# Approximate values from a learned model for materials that may not exist (not simulated directly)

With ML-r²SCAN+rVV10 with HSE06 band edges, we obtain for monolayer PtS2 on ZrTe2 (remark: this method failed a lab check) an electron barrier height of 0.79 eV.